# A fitted model's guesses for real and hypothetical materials (not simulated directly)

orthorhombic Rb<sub>2</sub>AsO<sub>3</sub>F (Pnma)
functional: ML-HSE06
optical permittivity ε<sub>opt</sub>: 2.3

orthorhombic calcium lanthanum sulfide (Pnma)
functional: ML-r2SCAN
optical permittivity ε<sub>opt</sub>: 5.7

tetragonal scandium molybdenum oxide (Sc<sub>2</sub>MoO<sub>6</sub>) (P4<sub>2</sub>/mnm)
functional: ML-r2SCAN
ion-clamped dielectric constant (r²SCAN): 5.6

Na4PbSi2S6 (C2)
functional: ML-r2SCAN
ion-clamped dielectric constant (r²SCAN): 4.8